Approximate values: calculated results with some random noise added.

For the pair binding energy (neutral pair from neutral constituents, positive if bound) for La on Zr's site next to interstitial H in ZrSiO4 (I41/amd), the approximate HSE06 value is about 5.91 eV.
Property: Φ_Bn; system: monolayer BiOI on Pt(110) (remark: this method failed a lab check: a barrier's change between two contacts, against spectra); approximate r²SCAN+rVV10 with HSE06 band edges value: -0.63 eV.
Density functional theory with approximate r2SCAN puts the 3D migration barrier for Crᵢ diffusion in bixbyite Sc₂O₃ (q=+3, unpaired electrons: 3) (remark: r2SCAN's barrier changed by -0.40 eV from the smaller supercell to the larger, so it may not be converged in the cell's size) at 2.1 eV.
The metastable (0/−) level's depth below the conduction band minimum for Mg at the Hf position paired with Ta at the Hf position in m-HfO₂, according to approximate HSE06, is about 4.91 eV.
For reference, the approximate r2SCAN (+/0) level relative to the valence band maximum for Se on Si's site next to interstitial F in diamond cubic Si (Fd-3m) is 1.21 eV.
Property: valence band offset E_v(In₀.₄₃₇₅Ga₀.₅₆₂₅As) − E_v(MgS₀.₆₂₅Se₀.₃₇₅); system: the junction between InGaAs (In content 43.75%) and MgSSe (Se content 37.5%), strained to InP (110); approximate HSE06 + spin-orbit coupling value: about 2.04 eV.
The approximate r2SCAN functional places the segregation energy E_seg from the In₀.₅Al₀.₅P interior for the S-on-P substitutional defect at the interface of In₀.₅Al₀.₅P on (001)-oriented In₀.₅Ga₀.₅P (0.78 × 10¹⁴ atoms per square centimeter) at 0.01 eV.
The approximate PBE0 data give the (2+/+) level relative to the valence band maximum for Ga on Zr's site next to Ge on Zr's site in monoclinic ZrO2 (P21/c) (remark: the host may rearrange around Ga_Zr–Ge_Zr(+1); the host may rearrange around Ga_Zr–Ge_Zr(+2)) as about 0.3 eV.
What does approximate r2SCAN give for the energy difference, bulk interstitial in InAs minus principal interface site of an interstitial copper atom at the interface of InAs grown on (001)-oriented GaSb (1.33 × 10¹⁴ atoms per square centimeter)? about 0.01 eV.
The value we adopt for the approximate r²SCAN+rVV10 with HSE06 band edges Φ_Bp of P-3m1 Co2AlSi2(01-11) on R-3m GeSb2Te4(0001) (remark: this method failed a lab check: a barrier's change between two metals on one substrate) is 0.8 eV.
For As substituting for Si in plane 4 (site 1, 4 Si neighbors) at the a-Ti₀.₅₀Si₀.₅₀/Si interface, sample 14, the change in n-type Schottky barrier height at the approximate HSE06 + spin-orbit coupling level of theory is about -0.6 eV.
Here the 3D migration barrier for Hfᵢ diffusion in zinc blende BAs (q=+2) is given by approximate HSE06 as about 2.7 eV.
The approximate HSE06 (−/2−) level's depth below the conduction band minimum for Cl at the O position paired with Cl at the O position in cuprite (Cu₂O) is about 0.8 eV.
For N at the O position in bixbyite In₂O₃ (#206), the (3+/2+) level relative to the valence band maximum at the approximate r2SCAN level of theory is 0.40 eV.
As for Pm-3m CsAu(100) on I4/mmm Sr3Ti2O7(001), the valence band offset E_v(CsAu) − E_v(Sr₃Ti₂O₇) with approximate r²SCAN+rVV10 with HSE06 band edges comes out at about 0.76 eV.
Method: approximate HSE06; property: ΔE vs. main interface site (Si site, Si interior); structure: P replacing Ge or Si at the interface between Si₀.₅Ge₀.₅ and the Si(110) substrate (1.19 × 10¹⁴ atoms per square centimeter) (remark: the alloy is an ordered stand-in); value: about 0.00 eV.
The entry for the interface between Al₀.₅Ga₀.₅As and the GaAs(001) substrate records the approximate HSE06 conduction band offset E_c(Al₀.₅Ga₀.₅As) − E_c(GaAs) as 0.29 eV.
